Output of a DFT surrogate.

| Compound | Space group | System | Functional | Remark | Result |
|---|---|---|---|---|---|
| Ca<sub>4</sub>H<sub>6</sub>O | P4<sub>2</sub>/nmc | calculated at 300 K | ML-DFT (r2SCAN) | - | phonon thermal conductivity of the isotopically pure crystal 9.0 W/(m K) |
| Na<sub>4</sub>Li<sub>6</sub>Al<sub>3</sub>ClF<sub>24</sub> | P-1 | - | ML-DFT (r2SCAN) | - | elastic shear modulus 23.7 GPa |
| CuTe<sub>2</sub> | Pnnm | - | ML-DFT (r2SCAN) | - | Drude plasma energy ħΩ_p 4.85 eV |
| K<sub>6</sub>Mn<sub>5</sub>Tl<sub>4</sub>Br<sub>10</sub>F<sub>10</sub> | P2<sub>1</sub>/c | - | ML-r²SCAN+U | - | hole effective mass m<sub>h</sub>* 6.9 m_0 |
| β-Al0.5Ga1.5O3/β-Al0.25In0.25Ga1.5O3 on β-In0.25Ga1.75O3(001) | - | - | an ML model of a dielectric-dependent hybrid + SOC | this method failed a lab check | ΔE<sub>c</sub> (β-Al<sub>0.25</sub>In<sub>0.25</sub>Ga<sub>1.5</sub>O<sub>3</sub> relative to β-Al<sub>0.5</sub>Ga<sub>1.5</sub>O<sub>3</sub>) -0.31 eV |
| LaB<sub>3</sub>O<sub>6</sub> | R3 | - | ML-HSEsol | - | estimated band gap 7.22 eV |
| CsNa<sub>2</sub>SbCl<sub>6</sub> | R3 | (10-17) facet | ML-r²SCAN+rVV10 | - | surface energy σ 0.24 J/m2 |
| LuTa2RePb2O12 | P1 | - | ML-DD-r²SCANH | - | estimated band gap 2.99 eV |
| ZnS(110) (F-43m) covered by FeCo(110) (Pm-3m) | - | - | ML-r²SCAN+rVV10 with HSE06 band edges | this method failed a lab check | n-type Schottky barrier 0.93 eV |
| YPt<sub>7</sub>Si<sub>2</sub> | I4/mmm | (103) facet | ML-DFT (r2SCAN) | - | surface energy σ 1.76 J/m2 |
| Ni<sub>2</sub>Ga<sub>3</sub> in contact with InGaP<sub>2</sub>(001) | - | - | ML-r²SCAN with HSE06 band edges | this method failed a lab check | n-type Schottky barrier 0.86 eV |
| amorphous Pb59Sr29Zr12 oxide | - | - | ML-r²SCAN with HSE06's shift | a learned potential made the glass; this method failed a lab check | estimated E<sub>g</sub> (Tauc) 2.67 eV |
| Zr<sub>6</sub>Co<sub>2</sub>Ir | Immm | neutral Co-site vacancy, Co-rich | ML-DFT (r2SCAN) | - | formation enthalpy 1.37 eV |
| CuIrAl2 | R-3m | - | ML-DFT (r2SCAN) | - | estimated band gap 0.00 eV |
| K<sub>2</sub>BaHgP<sub>2</sub> | P2 | - | ML-TASK | - | estimated band gap 1.73 eV |
| melt-quenched amorphous Si<sub>0.84</sub>Y<sub>0.09</sub>Sr<sub>0.07</sub>O<sub>1.257</sub>N<sub>0.419</sub> | - | - | an ML model of a learned potential | - | ρ 2.90 g/cc |
| MgO<sub>2</sub>H<sub>2</sub>(0001) (P-3m1) covered by Au(111) (Fm-3m) | - | - | ML-r²SCAN+rVV10 with HSE06 band edges | this method failed a lab check | n-type Schottky barrier 5.30 eV |
| Ca<sub>3</sub>GeO(121) (Imma) covered by TbNiSb(110) (F-43m), fit 2 | - | - | ML-r²SCAN+rVV10 with HSE06 band edges | 4f levels left out | ΔE<sub>v</sub> (TbNiSb relative to Ca<sub>3</sub>GeO) -0.45 eV |
| Ge8Pd9Pt3Se8S24 | P-3m1 | neutral S vacancy, S-rich | ML-r²SCAN+rVV10 | - | formation enthalpy 1.90 eV |
| HfB | Fm-3m | (110) surface | ML-RPBE | - | O adsorption energy (RPBE) -2.61 eV |
| NbRh in contact with Ga<sub>2</sub>AsP(110) | - | - | ML-DFT (r2SCAN) | - | interfacial energy 0.46 J/m2 |
| Au-doped Cu at 400 K | - | - | ML-DFT (r2SCAN) | - | free energy of solute segregation to grain boundaries -0.34 eV |
| ML WS<sub>2</sub>/a-Nd<sub>0.7</sub>Zn<sub>0.3</sub>O<sub>1.35</sub> interface | - | - | ML-r²SCAN with hybrid band edges | a learned potential made the glass; this method failed a lab check; 4f levels left out | conduction band discontinuity (barrier for electrons) 2.67 eV |
| C<sub>8</sub>H<sub>12</sub>Cl<sub>6</sub>N<sub>6</sub>O<sub>2</sub>Sn | P-1 | - | ML-hybrid DFT (HSE06) | - | estimated band gap 3.90 eV |